Learned estimates of DFT results for materials that may not exist (not simulated directly).

Calculations on the (110) C14H9CuN6S surface (space group Ama2) (from the bulk band edges) with ML-r2SCAN+rVV10 yield an ionisation energy of 4.7 eV.
With ML-HSE06 + spin-orbit coupling, we obtain for Zn0.5Cd0.5Se/Ge on Ge(110) (remark: this method failed a lab check) a VBO (first layer relative to the second layer) of -1.3 eV.
With ML-HSE06 with spin-orbit coupling where it matters, averaged at 300 K, over all directions, we obtain for Al3Cs3RbS8Tl (space group Cc) an average hole effective mass (HSE06) of 6 m0.
With ML-r2SCAN with HSE06 band edges, we obtain for a P self-interstitial in NaP3Si2 (space group C2/c) (at the defect's most favorable μ limit) (remark: further charges may be stable) a defect formation energy with E_F halfway between the VBM and CBM of 1.6 eV.
Calculations on CaSeCl6 (space group R-3m) with ML-r2SCAN+rVV10 yield a hole effective mass m_p* of 2.2 m0.
With ML-RPBE, we obtain for the (11-1) BaMgNi12Sn12 surface (space group C2) an adsorption energy of atomic nitrogen at the GGA-RPBE level of 0.4 eV.
Calculations on a dilute As solute in In (space group I4/mmm) with ML-r²SCAN yield a solution energy relative to the elemental solute of 0.4 eV.
With ML-HSE06, we obtain for Mg4BiBr5 (space group C2/m) an estimated band-gap energy of 1.7 eV.
With an ML model of a dielectric-dependent hybrid + spin-orbit coupling, we obtain for the Ca0.5Pb0.5GeO3–BiGaO3 heterointerface on a (001) BaHf0.5Ge0.5O3 substrate (remark: this method failed a lab check) a CBO (second layer relative to the first layer) of 1.5 eV.
With ML-r2SCAN+rVV10, we obtain for C11H9N3O4 (space group P21/m) a hole effective mass m_p* of 6 m0.
Calculations on SnSrTe2 (space group P4332) with ML-r2SCAN+rVV10 yield a bulk modulus K of 33 GPa.
With ML-r2SCAN with HSE06 band edges, we obtain for a PtPb4/zinc oxide (10-10) stack (remark: this method failed a lab check) a barrier height Φ_Bn of 0.0 eV.
With ML-HSE06, we obtain for C10H4N2S2 (space group P-1) an estimated band-gap energy of 2.5 eV.
Calculations on the (110) surface of Tl6Ti2O6S (space group Pmmn) (from the bulk band edges) with ML-r²SCAN yield an ionisation energy of 4.8 eV.
With ML-r²SCAN, we obtain for the (001) Bi6Cl6MoO9 surface (space group P21/m) an ionisation energy of 7.5 eV.
With ML-HSE06, we obtain for Br2F6HfK3 (space group C2/m) an estimated band-gap energy of 1.5 eV.